Surrogate-model predictions for possibly hypothetical materials (not calculations)

According to ML-DFT (r2SCAN), Rh6Sn2Fe5Y [P2, #3] has a rigidity modulus of 60 GPa. According to ML-DFT (r2SCAN), Pd28In6Ca3Sr6 [R-3m, #166] has a rigidity modulus of 36 GPa. According to ML-r2SCAN+rVV10, Sb3Te [Cmcm, #63] has a rigidity modulus of 16 GPa. At the ML-r2SCAN+rVV10 level, BiTa7P [P4/nmm, #129] shows a rigidity modulus of 49 GPa. According to ML-DFT (r2SCAN), Cu3RuZr4 [P4/mmm, #123] has a rigidity modulus of 44 GPa. At the ML-DFT (r2SCAN) level, Ag2Ca4Te5 [P-3m1, #164] shows a rigidity modulus of 21 GPa. According to ML-r2SCAN+rVV10, Ga2Hf6Y4O23 [P2_1/m, #11] has a rigidity modulus of 84 GPa. At the ML-DFT (r2SCAN) level, Sn2Ag2CuSc4P3 [Amm2, #38] shows a rigidity modulus of 44 GPa. At the ML-DFT (r2SCAN) level, Zr2GeO2 [Cmcm, #63] shows a rigidity modulus of 78 GPa. At the ML-DFT (r2SCAN) level, MnYSi2 [Cmmm, #65] shows a rigidity modulus of 76 GPa. At the ML-DFT-PBEsol level, Ir3AgPd2Sb2N6 [I-42m, #121] shows a rigidity modulus of 73 GPa. At the ML-DFT (r2SCAN) level, CuAlMg [Cmmm, #65] shows a rigidity modulus of 45 GPa.